{"formula": "Al0.5Ga0.5As0.25Sb0.75/InAs0.1875P0.625Sb0.1875 on ZnTe(001)", "xc": "ML-HSE06+SOC", "remark": "this method failed a lab check", "conduction band offset (InAs0.1875P0.625Sb0.1875 relative to Al0.5Ga0.5As0.25Sb0.75) [eV]": -0.87}
{"formula": "interface of In0.3125Al0.0625Ga0.625As0.8125Sb0.1875 with In0.5Al0.5As0.75P0.25, (110) orientation, at the in-plane lattice constant of InP", "xc": "ML-HSE06+SOC", "remark": "this method failed a lab check", "conduction band offset (In0.5Al0.5As0.75P0.25 relative to In0.3125Al0.0625Ga0.625As0.8125Sb0.1875) [eV]": 0.40}
{"formula": "interface of GaP0.5As0.5 with Ga0.625Al0.375P, (110) orientation, at the in-plane lattice constant of GaAs", "xc": "ML-HSE06+SOC", "remark": "this method failed a lab check", "conduction band offset (Al0.375Ga0.625P relative to GaAs0.5P0.5) [eV]": -0.10}
{"formula": "interface of Ga0.1875In0.8125As with Ga0.0625Al0.9375Sb, (001) orientation, at the in-plane lattice constant of GaSb", "xc": "ML-HSE06+SOC", "remark": "this method failed a lab check", "conduction band offset (Al0.9375Ga0.0625Sb relative to In0.8125Ga0.1875As) [eV]": 1.39}
{"formula": "interface of In0.4375Al0.5625As0.5625Sb0.4375 with In0.5Ga0.5As0.9375Sb0.0625, (001) orientation, at the in-plane lattice constant of GaSb", "xc": "ML-HSE06+SOC", "remark": "this method failed a lab check", "conduction band offset (In0.5Ga0.5As0.9375Sb0.0625 relative to In0.4375Al0.5625As0.5625Sb0.4375) [eV]": -0.82}
{"formula": "interface of AlP0.25As0.75 with GaSb0.4375As0.5625, (001) orientation, at the in-plane lattice constant of In0.4375Ga0.5625As", "xc": "ML-HSE06+SOC", "remark": "this method failed a lab check", "conduction band offset (GaAs0.5625Sb0.4375 relative to AlAs0.75P0.25) [eV]": 0.04}
{"formula": "Al0.125Ga0.875As0.375P0.625/AlP on AlAs(001)", "xc": "ML-HSE06+SOC", "remark": "this method failed a lab check", "conduction band offset (AlP relative to Al0.125Ga0.875As0.375P0.625) [eV]": -0.49}
{"formula": "interface of GaP with Ga0.8125In0.1875As, (110) orientation, at the in-plane lattice constant of GaAs", "xc": "ML-HSE06+SOC", "remark": "this method failed a lab check", "conduction band offset (In0.1875Ga0.8125As relative to GaP) [eV]": -0.26}
{"formula": "interface of Ga0.0625In0.9375As with In0.75Al0.25As0.5625Sb0.4375, (110) orientation, at the in-plane lattice constant of InP", "xc": "ML-HSE06+SOC", "remark": "this method failed a lab check", "conduction band offset (In0.75Al0.25As0.5625Sb0.4375 relative to In0.9375Ga0.0625As) [eV]": 0.54}
{"formula": "interface of GaSb0.5625As0.4375 with Hg0.5Zn0.1875Mg0.3125S0.1875Se0.8125, (001) orientation, at the in-plane lattice constant of InP", "xc": "ML-HSE06+SOC", "remark": "this method failed a lab check", "conduction band offset (Hg0.5Zn0.1875Mg0.3125S0.1875Se0.8125 relative to GaAs0.4375Sb0.5625) [eV]": -0.63}
{"formula": "interface of InSb0.125As0.875 with AlAs, (001) orientation, at the in-plane lattice constant of In0.75Ga0.25As", "xc": "ML-HSE06+SOC", "remark": "this method failed a lab check", "conduction band offset (AlAs relative to InAs0.875Sb0.125) [eV]": 0.80}
{"formula": "interface of InAs with Al0.1875Ga0.8125As0.375Sb0.625, (110) orientation, at the in-plane lattice constant of GaSb", "xc": "ML-HSE06+SOC", "remark": "this method failed a lab check", "conduction band offset (Al0.1875Ga0.8125As0.375Sb0.625 relative to InAs) [eV]": 0.58}